crystal	symmetry	system	functional	remark	result
In0.0625Al0.3125Ga0.625N–GaN heterointerface, coherently strained to (10−10)-oriented Al0.5Ga0.5N	-	-	ML-HSE06+SOC	this method failed a lab check	valence band offset Ev(first layer) − Ev(second layer) -0.16 eV
ordered Ti0.8Zr0.2C	I4/m	neutral C monovacancy (V_C), μ_C at the C-rich limit	ML-r2SCAN meta-GGA	-	defect formation enthalpy ΔHf 0.59 eV
CuCoTiO6	C2	(001) facet, from the bulk band edges	ML-r²SCAN+U	-	ionization energy 7.24 eV
MnInAlS4	Imma	(001) facet	ML-r2SCAN meta-GGA	-	surface energy γ 0.45 J m-2
NaSbO3–La0.5Y0.5ScO3 heterointerface, coherently strained to (001)-oriented NaSbO3	-	-	an ML model of a dielectric-dependent hybrid+SOC	this method failed a lab check	valence band offset Ev(first layer) − Ev(second layer) -1.09 eV
FrAlF4	P4/mmm	-	ML-r2SCAN meta-GGA	-	estimated band gap 7.26 eV
amorphous Sb57Al8Ti35	-	-	ML-r²SCAN with HSE06's shift	a learned potential made the glass; this method failed a lab check	estimated E_Tauc 1.56 eV
ScB2	P6/mmm	(10-12) facet	ML-r2SCAN meta-GGA	-	E_vac − EF 3.55 eV
PbZr0.75Ge0.25O3–PbSnO3 heterointerface, coherently strained to (001)-oriented La0.5Y0.5AlO3	-	-	an ML model of a dielectric-dependent hybrid+SOC	this method failed a lab check	valence band offset Ev(first layer) − Ev(second layer) 0.39 eV
Gd2MoO6	C2/c	(310) facet	an ML model of the study of adsorption in HSE06 (starting from r²SCAN's structures)	-	adsorption energy E_ads of H at the HSE06 level -0.91 eV
LaRuSiN	P4/nmm	(102) facet	ML-r2SCAN meta-GGA	-	E_vac − EF 3.36 eV
Al0.9375Ga0.0625As0.3125Sb0.6875/In0.5625Ga0.4375As0.8125Sb0.1875 on InP(001)	-	-	ML-HSE06+SOC	this method failed a lab check	conduction band offset Ec(second layer) − Ec(first layer) -0.88 eV
B6H9N5O4	P-1	-	ML-HSE06 hybrid DFT	-	estimated band gap 6.21 eV
CdS(100) [F-43m] on Ba3V2O8(0001) [R-3m]	-	-	ML-r²SCAN+rVV10 with HSE06 band edges	-	valence band offset Ev(film) − Ev(substrate) 1.58 eV
Hg5VO6	C2/m	-	ML-r²SCAN+U and HSE06	-	high-frequency relative permittivity 5.85
ordered Sn0.5Ge0.5Te	R3m	In incorporated on the Sn sublattice (In_Sn)	ML-HSE06 hybrid DFT	further charges may be stable	(0/1-) CTL above the VBM 0.00 eV
ZrZn22	Fd-3m	-	ML-r²SCAN+rVV10	-	modulus of rigidity (G) 56 GPa
largely disordered AlCu electrode on a-Al2O3	-	-	ML-r2SCAN meta-GGA	a learned potential made the glass; this method failed a lab check	effective work function (EWF) 3.81 eV
CaAgAs(10-10) [P-62m] on a NiSi(001) [Pnma] substrate, lattice match 2	-	-	ML-r²SCAN+rVV10	this method failed a lab check	W_sep 2.20 J m-2
CaO2	I4/mmm	-	ML-r2SCAN meta-GGA	-	static εr 11.5
glassy (SiO2)0.658(La2O3)0.228(Al2O3)0.114	-	-	ML-r2SCAN meta-GGA	a learned potential made the glass	estimated bandgap with tail states 4.49 eV
amorphous SiO2/HfO2 with an oxide layer of 75% Ti and 25% B	-	-	ML-r2SCAN meta-GGA	a learned potential made the glass; this method failed a lab check; the HfO2 is largely crystalline	threshold-voltage change (ΔVTH) -0.097 V
glassy La0.58Si0.26Sr0.09Y0.07O1.253N0.221	-	-	ML-HSE06 hybrid DFT	a learned potential made the glass	estimated bandgap with tail states 4.09 eV
ZrN(100)/TiS3 monolayer contact	-	-	ML-r²SCAN+rVV10	-	ideal work of separation (unrelaxed) 2.78 J m-2
ScMg2TiTc4	P4/mmm	-	ML-r2SCAN meta-GGA	-	plasma energy 4.87 eV
Zr3P	P4_2/n	(110) facet	ML-r2SCAN meta-GGA	-	surface energy γ 1.81 J m-2
Mn	Fm-3m	gallium dissolved at low concentration	ML-r2SCAN meta-GGA	-	ΔH_sol (elemental solute reference) -0.63 eV
amorphous Ta33S23Zr44	-	-	ML-r²SCAN with HSE06's shift	a learned potential made the glass; this method failed a lab check	estimated E_Tauc 2.93 eV
SrCrO4	C2/m	-	ML-r2SCAN meta-GGA	-	r2SCAN-calculated ε_inf 3.08
YNiCu	Cmcm	(010) facet	ML-r2SCAN meta-GGA	-	surface energy γ 1.31 J m-2
melt-quenched amorphous Co62B38	-	-	ML-r2SCAN meta-GGA	a learned potential made the glass	density ρ 7.82 g/cc
Ca5MgS6	C2/m	for T = 300 K	ML-r²SCAN+rVV10	-	isotopically pure lattice thermal conductivity 8.7 W/mK